Machine-learning estimates, not calculations

tetragonal ZrO2 in P42/nmc, Ag_{i} diffusion, tetragonal, singly positive by ML-predicted HSE06 hybrid DFT → migration barrier 1.62 eV
polar orthorhombic HfO2 in Pca21, oxygen self-interstitial next to hafnium-site yttrium by surrogate HSE06 hybrid DFT → Eb (positive means attraction) for (Y_{Hf}–O_{i})³⁻ formed from Y_{Hf}¹⁻ + O_{i}²⁻ 0.12 eV